Surrogate-model predictions

At the ML-estimated DFT-r2SCAN level, P migration by the vacancy mechanism in In2O3 (Ia-3) (bixbyite, on O's site, paired with a vacancy of O, charge +1) shows a migration barrier of 2.26 eV.